Output of a DFT surrogate for real and hypothetical materials (not first-principles results)

Q: What does ML-r2SCAN+rVV10 give for NaO$_{2}$Sm (#166)?
A: The transverse sound speed is 2.97 km/s.

Task: estimate the ML-r²SCAN result for FeGe$_{3}$Ni$_{3}$S$_{4}$ (#146).
Answer: transverse sound speed 3.56 km/s